Surrogate-model predictions

compound; space group; case; method; result
polar orthorhombic HfO2; -; extra Co atom between lattice sites and an extra Na atom between lattice sites on neighbouring sites; ML-estimated HSE06; pair binding energy (Co_i(-3) + Na_i(-1) → Co_i–Na_i(-4)) 0.31 eV
4H-SiC; -; complex of Pt occupying one Si site and the Cl_C substitutional defect at nearest-neighbour separation; ML-predicted HSE06; pair binding energy (Cl_C(0) + Pt_Si(-2) → Cl_C–Pt_Si(-2)) 3.14 eV
zircon-type HfSiO4; -; Al substituting for Hf next to the B-on-Si substitution; estimated HSE06; complex binding energy for total charge -2 -0.34 eV
rock-salt MgO; -; complex of a Sn atom occupying a Mg site and a Mg vacancy; surrogate HSE06; pair binding energy at total charge +1 1.33 eV
bulk 2H-MoS2; -; K at an interstitial site and a single Mo atom replacing S side by side; ML-estimated HSE06; charge-neutral pair binding energy 0.04 eV
cubic CeO2; -; nearest-neighbor pair of Al replacing a Ce atom and Al on the Ce site; ML-estimated HSE06; binding energy (positive if they attract) (Al_Ce(+1) + Al_Ce(+1) → Al_Ce–Al_Ce(+2)) 1.54 eV
diamond cubic Si; Fd-3m; Se on Si's site next to interstitial vanadium (V, which isn't a vacancy); ML-estimated HSE06; E_bind (positive means attraction) for Fermi level in the middle of the gap 0.89 eV
wurtzite GaN; -; La_Ga-Cu_i pair; surrogate HSE06; complex binding energy for total charge -1 0.44 eV